## AgIn3Se5 [P1], Li on Ag's site
ML-DD-RSH-CAM results
remark: further charges may be stable
(-1/0) thermodynamic transition level above the valence band edge: 1.4 eV

## triclinic Ba(AsF6)2 [P1, triclinic], Si replacing As
ML-HSE06 results
remark: further charges may be stable
(-1/0) thermodynamic transition level above the valence band edge: 2.7 eV

## MgBeSn2As4 [I-4], Al on Sn's site
ML-HSE06 results
remark: further charges may be stable
(-1/0) thermodynamic transition level above the valence band edge: 0.0 eV

## K3TaNb2N6 [P-1], W on Ta's site
ML-r²SCAN+rVV10 with HSE06 band edges results
remark: further charges may be stable
(-1/0) thermodynamic transition level above the valence band edge: 2.9 eV

## orthorhombic ordered NaSn0.5Ge0.5S2 [Pmn21, orthorhombic], Na vacancy
ML-r²SCAN with HSE06 band edges results
remark: further charges may be stable
(-1/0) thermodynamic transition level above the valence band edge: 0.4 eV

## rhombohedral NaAg2PuCl6 [R-3, rhombohedral], Cl self-interstitial
ML-HSE06 results
remark: further charges may be stable
(-1/0) thermodynamic transition level above the valence band edge: 1.1 eV

## hexagonal AlSb [P63mc, hexagonal], C replacing Sb
ML-HSE06 results
remark: further charges may be stable
(-1/0) thermodynamic transition level above the valence band edge: 0.1 eV

## tetragonal HgThV2O8 [I-4m2, tetragonal], Li replacing Hg
ML-HSE06 results
remark: further charges may be stable
(-1/0) thermodynamic transition level above the valence band edge: 0.6 eV

## triclinic WMo2O8 [P-1, triclinic], H at an interstitial site
ML-HSE06 results
remark: further charges may be stable
(-1/0) thermodynamic transition level above the valence band edge: 1.8 eV

## IrP2 [P21/c], Pb on P's site
ML-r²SCAN with HSE06 band edges results
remark: further charges may be stable
(-1/0) thermodynamic transition level above the valence band edge: 0.1 eV

## monoclinic Lu(SeO3)F [P21/m, monoclinic], N replacing O
ML-r²SCAN with HSE06 band edges results
remark: further charges may be stable
(-1/0) thermodynamic transition level above the valence band edge: 2.4 eV

## rhombohedral PtS2 [R-3m, rhombohedral], H at an interstitial site
ML-r²SCAN+rVV10 with HSE06 band edges results
remark: further charges may be stable
(-1/0) thermodynamic transition level above the valence band edge: 1.6 eV

## monoclinic Sr2AlGeP [P21/m, monoclinic], Se replacing P
ML-HSE06 results
remark: further charges may be stable
(-1/0) thermodynamic transition level above the valence band edge: 0.8 eV

## orthorhombic SrBaSn [Pnma, orthorhombic], Sr vacancy
ML-HSE06 results
remark: further charges may be stable
(-1/0) thermodynamic transition level above the valence band edge: 0.0 eV

## rhombohedral CdInPSe [R3m, rhombohedral], Mg replacing In
ML-HSE06 results
remark: further charges may be stable
(-1/0) thermodynamic transition level above the valence band edge: 0.0 eV

## BaPdS2 [Cmcm], F on S's site
ML-r²SCAN+rVV10 with HSE06 band edges results
remark: further charges may be stable
(-1/0) thermodynamic transition level above the valence band edge: 0.8 eV

## monoclinic ordered BeSiSb0.6P1.4 [Cc, monoclinic], Li replacing Be
ML-HSE06 results
remark: further charges may be stable
(-1/0) thermodynamic transition level above the valence band edge: 0.1 eV

## orthorhombic Cu2CdSiSe4 [Pmn21, orthorhombic], Sr replacing Cd
ML-r²SCAN with HSE06 band edges results
remark: further charges may be stable
(-1/0) thermodynamic transition level above the valence band edge: 1.9 eV

## SrO3 [Aea2], N on O's site
ML-HSE06 results
remark: further charges may be stable
(-1/0) thermodynamic transition level above the valence band edge: 3.1 eV

## Mg2SbN3 [Cmc21], Al on Mg's site
ML-DD-RSH-CAM results
remark: further charges may be stable
(-1/0) thermodynamic transition level above the valence band edge: 3.7 eV

## rhombohedral Sb2Te3 [R-3m, rhombohedral], Sn replacing Sb
ML-HSE06 results
remark: further charges may be stable
(-1/0) thermodynamic transition level above the valence band edge: 0.0 eV

## monoclinic ordered GeTe0.5Se0.5 [Pm, monoclinic], Ge-on-Te antisite
ML-r²SCAN+rVV10 with HSE06 band edges results
remark: further charges may be stable
(-1/0) thermodynamic transition level above the valence band edge: 0.0 eV

## monoclinic TiGe2N4 [P21/m, monoclinic], N-on-Ge antisite
ML-r²SCAN with HSE06 band edges results
remark: further charges may be stable
(-1/0) thermodynamic transition level above the valence band edge: 2.1 eV

## tetragonal CuGa2AsSe2 [I-4m2, tetragonal], As-on-Se antisite
ML-r²SCAN with HSE06 band edges results
remark: further charges may be stable
(-1/0) thermodynamic transition level above the valence band edge: 0.5 eV